Predictions of a model fitted to DFT for real and hypothetical materials (not simulated directly).

C4H10Cu2I2N2 (space group C2/c), (111) surface
functional: ML-r²SCAN+rVV10
E_surf: 0.17 J/m²

rhombohedral Nb8GaSb(01-18) surface (space group R-3m)
functional: ML-DFT-r2SCAN
E_surf: 2.05 J/m²